Estimates for ideal, clean interfaces

Within surrogate r²SCAN+rVV10, I4/m Hf5Te4(110) on P63/mmc NbSe2(0001) is found to have a work of separation of 0.97 J m-2.
WC(101̄0) on Ni₂B(110) was studied in surrogate r²SCAN+rVV10, where its work of separation equals 5.13 J m-2.